Predictions of a model fitted to DFT for real and hypothetical materials (not calculations).

ML-r²SCAN+rVV10 run on HfSn(GeO3)2 in R-3, #148 finished: formation energy from the elements = -2.13 eV/atom
ML-r²SCAN+rVV10 run on K5Hf6Bi2Te6P3 in P-31m, #162 finished: formation energy from the elements = -1.05 eV/atom
ML-r2SCAN run on Mg3Co2Pt10 in Cmmm finished: formation energy from the elements = -0.49 eV/atom
ML-r2SCAN run on Gd3Sc6B4P2Pt3 in Fmm2, #42 finished: formation energy from the elements = -1.02 eV/atom
ML-r²SCAN+rVV10 run on warwickite-type MgScO(BO3) finished: formation energy from the elements = -3.26 eV/atom
ML-r2SCAN run on Ba5Al12SnS24 in P3, #143 finished: formation energy from the elements = -1.58 eV/atom
ML-r²SCAN+rVV10 run on BaSrPtSi in R3m finished: formation energy from the elements = -0.75 eV/atom
ML-r2SCAN run on TaHf4Mo2 in Amm2 finished: formation energy from the elements = -0.02 eV/atom